# Properties predicted by machine learning for real and hypothetical materials (not first-principles results)

MgNiScTaO₆ [R3] (at 300 K) was studied in ML-r2SCAN+U, where its median relaxation time of heat-carrying phonons equals 19.5 ps.